Estimates, from a fitted model

Columns: ML-estimated elastic stiffness c_13 [GPa]; ML-estimated total thermal conductivity [W/(m K)]; ML-estimated highest phonon frequency [wavenumbers]; ML-estimated Debye temperature θ_D [K]; ML-estimated point of fusion [K]
Cu2O4Si: 80 5.4 955 479 1477
Se4SiZn2: 34 2.28 419 256 1315
N29Pr15Ta6: 90 4.37 797 385 2088
F2: 2.7 2.33 1108 157 78.0
LiTa0.7Sb0.3O3 (R3c): 77 3.36 891 491 1624
TiAl0.0985B1.8715: 100 76 869 1151 3160
AgF4In: 58 1.48 492 261 910
SiSn2W5: 140 10.6 384 308 1986